| crystal | symmetry | system | method | remark | result |
|---|---|---|---|---|---|
| Ta<sub>2</sub>C(0001) with a Pd(111) overlayer | - | - | ML-r2SCAN+rVV10 | this method failed a lab check | interface separation energy 5.62 J m⁻² |
| non-crystalline Sc<sub>23</sub>Si<sub>7</sub>Sb<sub>43</sub>S<sub>27</sub> (at.%) | - | - | ML-r2SCAN+rVV10 | a learned potential made the glass | formation energy E<sub>f</sub> -0.69 eV per atom |
| Ag<sub>7</sub>SbS<sub>6</sub> | P2<sub>1</sub>3, #198 | neutral missing Ag atom, Ag-rich | ML-r²SCAN | - | E<sub>form</sub> 0.81 eV |
| Mo2SCl2 | Cmcm | - | ML-r2SCAN+rVV10 | - | heat of formation -0.95 eV per atom |
| Y in Ni at 700 K | - | - | ML-r²SCAN | - | free energy of solute segregation to grain boundaries -1.68 eV |
| NbPt<sub>2</sub> on AlN(0001) | - | - | ML-r²SCAN | - | specific interface energy γ<sub>i</sub> 2.35 J m⁻² |
| MgVO(ScO<sub>4</sub>) | P2<sub>1</sub>2<sub>1</sub>2<sub>1</sub>, #19 | - | ML-r²SCAN | without LO-TO splitting | top zone-centre optical mode 939 1/cm |
| α-Bi<sub>2</sub>Mo<sub>3</sub>O<sub>12</sub> | - | Mn substitutional on Mo | ML-r2SCAN with HSE06 band edges | further charges may be stable | (+/0) level relative to the valence band maximum 1.07 eV |